Estimated by a model fitted to DFT

Q: What does ML-predicted r2SCAN+rVV10 give for yttrium monosilicide (111) on top of ceria(111) (remark: this method failed a lab check: work of separation)?
A: The ideal work of separation (W$_{sep}$) is 2.01 J/m².